Output of a DFT surrogate for materials that may not exist (not simulated directly):

| Crystal | Symmetry | Case | Functional | Remark | Result |
|---|---|---|---|---|---|
| Bi2SSe | R-3m | - | ML-DFT (r2SCAN) | - | bulk modulus 57 GPa |
| ZnP2 (001) on top of Ag2BaGeS4 (001) | - | - | ML-r2SCAN+rVV10 | this method failed a lab check | work of separation W_sep 0.59 J/m2 |
| Al2C3N6 | R-3c | titanium substitutional on aluminum | ML-hybrid DFT (HSE06) | further charges may be stable | acceptor ionization energy (0/−) 3.88 eV |
| GaTaO4 | Pbcn | - | ML-r2SCANh | without LO-TO splitting | ω_max(Γ) 880 cm-1 |
| interface of β-Al0.5Ga1.5O3 with β-Al1.25Ga0.75O3, pseudomorphic on β-Ga2O3(001) | - | - | an ML model of a dielectric-dependent hybrid + SOC | this method failed a lab check | CBM of β-Al1.25Ga0.75O3 relative to β-Al0.5Ga1.5O3 0.72 eV |
| Nb4Ti3Ra8O24 | Cm | - | ML-hybrid DFT (HSE06) | - | estimated energy band gap 3.73 eV |
| P63/mmc AgAlO2(10-10) on Fd-3m Si(110) | - | - | ML-r2SCAN+rVV10 | this method failed a lab check | work of separation W_sep 1.65 J/m2 |
| Zn5Cs4O10 | C2/m | - | ML-DFT (r2SCAN) | - | estimated energy band gap 2.12 eV |